Approximate values from a learned model for materials that may not exist (not calculations).

ML-DFT-r2SCAN predicts that the zirconium selenide ZrSe (P6₃/mmc, #194) has a color coordinate L* of 76.6.
ML-DFT-r2SCAN predicts that Nb3Ag5 (P4/mmm) has a color coordinate L* of 84.0.
ML-DFT-r2SCAN predicts that GePd₇Te₂ (I4/mmm, #139) has a color coordinate L* of 80.1.
ML-DFT-r2SCAN predicts that LaPd₁₄Au intermetallic (P4/mmm, #123) has a color coordinate L* of 81.6.
ML-DFT-r2SCAN predicts that YSn₃Ir₂ intermetallic (Cmmm, #65) has a color coordinate L* of 73.4.
ML-DFT-r2SCAN gives CaFeAl₉ intermetallic (P6₃/mmc, #194) a color coordinate L* of 84.0.
ML-DFT-r2SCAN predicts that Li₄Bi₄PdRh₃ intermetallic (P-62m, #189) has a color coordinate L* of 73.9.
ML-r²SCAN+rVV10 gives Y₈AsSi₃S₄ (R-3m, #166) a color coordinate L* of 64.9.
ML-DFT-r2SCAN predicts that Ba19Ga2Pd11Pt8 (P-4) has a color coordinate L* of 70.2.
ML-DFT-r2SCAN predicts that the manganese gallium silicide MnGa₂Si₃ (P-4m2, #115) has a color coordinate L* of 75.2.
ML-DFT-r2SCAN gives SrPtZnMg intermetallic (R-3m, #166) a color coordinate L* of 82.2.
ML-DFT-r2SCAN gives La₁₁Pd₄Ag₉ intermetallic (Cmmm, #65) a color coordinate L* of 76.3.
ML-r²SCAN+rVV10 gives LiDyBi2Sb2N2 (P3m1) a color coordinate L* of 75.6.
ML-DFT-r2SCAN gives ordered Pd₃Sn₀.₇₅Ge₀.₂₅ (P4/mmm, #123) a color coordinate L* of 85.7.
ML-DFT-r2SCAN predicts that Sc6AsSb5 (C2/m) has a color coordinate L* of 71.7.
ML-DFT-r2SCAN gives La₂Au₃Zn₄Y intermetallic (P-4m2, #115) a color coordinate L* of 81.3.
ML-r²SCAN+rVV10 predicts that Ca4YTe5 (I4/m) has a color coordinate L* of 49.0.
ML-DFT-r2SCAN predicts that PmCuIn5 (Pmma) has a color coordinate L* of 87.4.
ML-DFT-r2SCAN predicts that TeMg₃Zn (Pm-3m, #221) has a color coordinate L* of 80.6.
ML-DFT-r2SCAN gives the aluminum scandium nitride Al₂Sc₅N₃ (R-3m, #166) a color coordinate L* of 72.4.
ML-DFT-r2SCAN predicts that the calcium sulfide Ca₃S (Cmcm, #63) has a color coordinate L* of 75.7.
ML-DFT-r2SCAN predicts that La6GaMnPt2 (P42/mnm) has a color coordinate L* of 81.2.
ML-DFT-r2SCAN predicts that Sc₃ZnPt₃ intermetallic (C2/m, #12) has a color coordinate L* of 75.6.
ML-DFT-r2SCAN predicts that Ga₂Fe₄Co₃Pt₃ intermetallic (P1, #1) has a color coordinate L* of 80.7.